A fitted model's guesses for real and hypothetical materials:

ML-HSE06 + SOC predicts that indium phosphide/HgₓCd₁₋ₓSe (x = 0.6875), strained to ZnSe₀.₈₁₂₅Te₀.₁₈₇₅ (001) (remark: this method failed a lab check) has a VBM of the first layer relative to the second layer of -0.3 eV.

ML-HSE06 + SOC predicts that Cd0.75Mg0.25Te/CdSe on Hg0.25Zn0.75Te(001) (remark: this method failed a lab check) has a VBM of the first layer relative to the second layer of 0.7 eV.

ML-HSE06 + SOC predicts that AlP₁₋ₓSbₓ (x = 0.375)/In₀.₀₆₂₅Al₀.₉₃₇₅As₀.₄₃₇₅P₀.₅₆₂₅, strained to GaAs (110) (remark: this method failed a lab check) has a VBM of the first layer relative to the second layer of 0.7 eV.

ML-HSE06 + SOC gives Hg₀.₆₂₅Zn₀.₀₆₂₅Mg₀.₃₁₂₅S/cadmium sulfide, strained to GaAs (001) (remark: this method failed a lab check) a VBM of the first layer relative to the second layer of 0.2 eV.